Surrogate-model predictions

formula	space group	case	theory	remark	result
quartz-type GeO2	-	complex of Na at a Ge site and a Na interstitial	ML-estimated HSE06	shallow levels aren't counted	-1/-2 charge-state transition energy above the VBM 2.6 eV
SiC	F-43m	Fe_Si bound to a nearest-neighbour Si vacancy carrying total charge 0, 3C	ML-predicted r2SCAN	-	hopping barrier for long-range diffusion 4.93 eV
monoclinic HfO2	P21/c	Al on Hf's site next to interstitial O	estimated HSE06	-	defect-pair binding energy for Al_Hf(-1) + O_i(+2) → Al_Hf–O_i(+1) 1.69 eV
CuAu-type InGaAs2	-	single Fe interstitial adjacent to a single Ti atom replacing Ga, an ordered alloy	ML-estimated HSE06	shallow levels aren't counted	location of ε(+2/+1) above the valence band edge 0.26 eV
monoclinic ZrO2	-	Ge on Zr's site next to interstitial N	ML-HSE06	shallow levels aren't counted	E(+3/+2) − E_VBM 1.36 eV
beta-Si3N4	-	complex of the Sn_Si substitutional defect and Mn at a site normally held by Si at nearest-neighbour separation	ML-predicted HSE06	-	binding energy of the -1 complex 0.11 eV
Hf0.5Zr0.5O2 in hafnia's polar orthorhombic form, with Hf and Zr in alternate (001) planes	-	Y on the Zr sublattice and one N atom in an interstitial position side by side	surrogate HSE06	-	binding energy evaluated at the host's own trapped hole's level -0.13 eV
InGaZnO4	P2/m	B on In's site next to W on Ga's site, an ordered alloy	ML-HSE06	-	binding energy when E_F lies at the conduction band's bottom 0.3 eV
bixbyite In2O3	Ia-3	Co interstitial beside Sn at an In site	surrogate HSE06	-	reaction energy gain for Sn_In(+1) + Co_i(+1) → Sn_In–Co_i(+2) -0.43 eV
α-Al2O3	-	nearest-neighbor pair of substitutional tantalum on the aluminum sublattice and silicon substituting for aluminum	ML-HSE06	shallow levels aren't counted	thermodynamic +2/+1 level above the valence band 5.28 eV
wurtzite AlN	P63mc	complex of Li in place of one Al atom and an extra, interstitial N atom	surrogate HSE06	-	binding energy for Li_Al(-2) + N_i(+1) → Li_Al–N_i(-1) 2.4 eV
rhombohedral LaAlO3	-	single K atom replacing La immediately neighbouring Fe substituting for Al	ML-HSE06	-	charge-conserving binding energy for Fe_Al(+2) + K_La(0) → Fe_Al–K_La(+2) 0.26 eV
hexagonal BN	-	Cl on N's site next to N on B's site	ML-estimated HSE06	-	stabilization energy of the pair in Cl_N(+1) + N_B(0) → Cl_N–N_B(+1) 3.8 eV
anatase TiO2	I41/amd	La at a Ti site paired with a Sn atom occupying a Ti site	ML-predicted HSE06	-	equilibrium binding energy at mid-gap -0.05 eV
zinc-blende SiGe	-	Na at an interstitial site adjacent to vanadium at an interstitial site, chemically ordered alloy	estimated hybrid DFT (HSE06)	-	binding energy Eb ((Na_i–vanadium_i)^•• formed from Na_i^• + vanadium_i^•, positive = bound) -0.01 eV
zinc-blende BAs	-	K_B-Si_B complex	estimated HSE06	shallow levels aren't counted	+1/0 level relative to the VBM 0.65 eV